Machine-learning estimates for real and hypothetical materials (not calculations):

Task: estimate the ML-r²SCAN+rVV10 result for ML GeS in contact with TiN(100).
Answer: unrelaxed work of separation W_sep 0.81 J/m2

Q: What does ML-r2SCAN give for Sr2Mn2Al (C2/m)?
A: The ωp is 1.77 eV.

Task: estimate the ML-r²SCAN+rVV10 result for amorphous Al69Hf17Ti14 oxide (remark: a learned potential made the glass).
Answer: formation energy per atom -3.34 eV per atom

Q: What does ML-r²SCAN+rVV10 give for cubic BaSe(100)/cubic GaP(110) (remark: this method failed a lab check)?
A: The interface separation energy is 0.37 J/m2.

Task: estimate the ML-r2SCAN result for TiGe2O6 (P4/mbm) (remark: without LO-TO splitting).
Answer: ω_max(Γ) 852 cm⁻¹

Q: What does ML-r²SCAN with HSE06 band edges give for the Zr5Si3/GaN(000-1) interface (remark: this method failed a lab check)?
A: The electron injection barrier is 0.75 eV.

Q: What does ML-r²SCAN+rVV10 give for amorphous Ge31Se64Te5 (remark: a learned potential made the glass)?
A: The formation energy per atom is -0.17 eV per atom.

Q: What does ML-r2SCAN give for a neutral gold vacancy in Mg4PtAu3 (P4/mmm) (Au-rich)?
A: The formation energy E_f is 0.87 eV.

Q: What does ML-HSE06 on a learned potential's paths give for oxygen diffusion via vacancies in Y3AlO6 (Ia-3) (ion charge: -2, path: the easiest)?
A: The migration energy ΔEm is 0.75 eV.

Q: What does ML-r²SCAN+U give for RbNiF3 (Pnma) (at 300 K)?
A: The isotopically pure lattice thermal conductivity is 2.61 W/(m·K).

Task: estimate the ML-r2SCAN result for ThIn5GaSn5 (C2/m).
Answer: estimated band gap 0.00 eV

Task: estimate the ML-r2SCAN result for Mg4IrPtAl2 (P-6m2).
Answer: estimated band gap 0.00 eV